Estimates, from a fitted model

# ML-estimated heat of formation [eV/atom]; ML-estimated linear thermal expansion coefficient [ppm/K]
NiTa3O6, -2.47 7.5
AlIn<sub>0.06</sub>Sb<sub>0.94</sub>, -0.24 4.5
Yb<sub>2</sub>Ir<sub>2</sub>S<sub>7</sub> (Fd-3m), -1.19 8.9
Ca<sub>2</sub>TaIn, -0.16 16.1
Br<sub>0.4</sub>I<sub>0.6</sub>Se<sub>1.95</sub> (Pa-3), -0.05 33.5
hydrogen arsenide, 0.13 29.0
ZnH<sub>4</sub>(ClO)<sub>2</sub>, -1.19 26.2
La<sub>3</sub>Ta<sub>7</sub>Ir<sub>2</sub>, -0.25 7.6
Er<sub>2</sub>Zn<sub>3</sub>CdSe<sub>3</sub>S<sub>4</sub>, -1.38 9.1
Li3AuSe2, -1.04 22.9
TmSb<sub>2</sub>, -0.77 13.5
Rb<sub>5</sub>Nb<sub>3</sub>Cl<sub>2</sub>F<sub>26</sub>, -2.74 34.2
MnSn, -0.09 18.6
ZrTiS<sub>4</sub>, -1.59 14.8
La4Tl3, -0.48 14.2
BaBi<sub>6</sub>, -0.32 19.2